Estimates, from a fitted model

Columns: ML-estimated Debye temperature [K]; ML-estimated enthalpy of formation [eV/atom]; ML-estimated linear thermal expansion coefficient [10⁻⁶/K]; ML-estimated hardness [GPa]; ML-estimated mean atomic volume [Å³]
SnWNi2 (Fm-3m) = 230, -0.08, 10.8, 4.2, 14.0
MnAgAsO = 210, -0.81, 13.9, 2.8, 16.1
Ti0.95Co0.05 = 340, -0.04, 10.2, 2.5, 17.1
YK<sub>2</sub>S<sub>2</sub>Si<sub>2</sub>O<sub>4</sub> = 380, -2.66, 12.5, 4.6, 18.6
GeSbRu (No. 46) = 340, -0.26, 9.8, 7.5, 18.4
Zn<sub>4</sub>Mo<sub>2</sub>W<sub>6</sub>H<sub>2</sub>O<sub>23</sub> = 390, -1.96, 8.2, 7.9, 11.3
V<sub>2</sub>AlMg = 470, -0.08, 11.0, 4.1, 15.8
Cd<sub>4</sub>Sb<sub>8.44</sub>Sn<sub>3.56</sub> = 190, -0.06, 7.3, 2.0, 33
Yb1.98Sr0.02Si = 200, -0.58, 15.5, 2.6, 26
VHfNb = 210, -0.06, 7.4, 3.6, 18.3
Ba<sub>4</sub>MgNi = 120, -0.10, 21.4, 1.0, 43
RbCe2CuSe4 = 190, -1.76, 16.0, 2.0, 28
EuFeIrO0.87F0.13 = 260, -1.44, 11.5, 6.4, 15.6
Ca2Co3As2O2 = 300, -1.36, 15.1, 6.2, 14.6
CaMn<sub>4</sub> (No. 74) = 340, -0.03, 19.7, 4.1, 17.2
Lu<sub>0.6</sub>Sc<sub>0.4</sub>MnSi = 370, -0.64, 12.2, 7.6, 16.9
TiAl<sub>6</sub>Ge<sub>6</sub> = 390, -0.20, 12.8, 4.9, 18.1
orthorhombic HoSi7Mo3 (#62) = 590, -0.48, 8.8, 11, 14.9
LuPdSn (No. 216) = 250, -0.93, 12.8, 4.3, 21
AlZrPt<sub>2</sub> = 200, -1.10, 11.0, 5.3, 16.6
HfSiRh = 340, -1.11, 9.0, 10, 15.6
Ni<sub>2</sub>Te<sub>2</sub>As = 210, -0.26, 14.4, 2.7, 19.5
YCu<sub>3</sub> = 270, -0.21, 15.7, 4.0, 16.3
InSn = 140, -0.03, 23.9, 0.43, 27